Hint: Yb3LiO5 has an ML-estimated elastic constant C44 of 59 GPa.